body-centered cubic Ta, molybdenum dissolved at low concentration / ML-r2SCAN / heat of solution from its element -0.34 eV
Mn (space group No. 225), silicon dissolved at low concentration / ML-r2SCAN / heat of solution from its element -0.78 eV
Sn (space group No. 141), iron dissolved at low concentration / ML-r2SCAN / heat of solution from its element 1.41 eV
Mo (space group No. 229), lanthanum dissolved at low concentration / ML-r2SCAN / heat of solution from its element 3.39 eV